Output of a DFT surrogate for known or invented materials (not calculations):

K2BaThSe4 (P2/m) by ML-r²SCAN+rVV10 shifted to the HSE06 gap → onset of direct absorption at 1 per μm 3.21 eV
Ra6CrSe5 (C2/m), at 300 K by ML-r²SCAN+rVV10 → heat capacity weighted anharmonic linewidth percent of frequency 1.90